ML estimates for materials that may not exist (not first-principles results):

According to ML-r2SCAN+rVV10, a Vac_Te[0] center in B₂TeSe₂ [R3m] (Te-rich regime) has a defect formation energy of 1.95 eV.
At the ML-DFT (r2SCAN) level, a Vac_O[0] center in Ca₂B₂O₅ [P2₁/c] (O-rich regime) shows a defect formation energy of 6.15 eV.
According to ML-r2SCAN+rVV10, a neutral Se vacancy in In2GeSe5 [C2221] (Se-rich) has a defect formation energy of 1.32 eV.
According to ML-DFT (r2SCAN), a Vac_N[0] center in lanthanum nickel nitride (La₆Ni₂N) [P2₁/c] (N-rich regime) has a defect formation energy of 3.22 eV.
At the ML-DFT (r2SCAN) level, a Vac_Zr[0] center in Zr-W-Mn compound Zr₅W₄Mn [P4/mmm] (Zr-rich regime) shows a defect formation energy of 3.06 eV.
According to ML-DFT (r2SCAN), a Vac_O[0] center in Cr₃Ca₃SeO₁₂ [P2/m] (O-rich regime) has a defect formation energy of 1.38 eV.
According to ML-DFT (r2SCAN), a neutral B vacancy in Ti5B4S3 [P63/mmc] (B-rich) has a defect formation energy of 2.52 eV.
According to ML-r2SCAN+rVV10, a neutral Se vacancy in LiInSe2 [I-42d] (Se-rich) has a defect formation energy of 2.57 eV.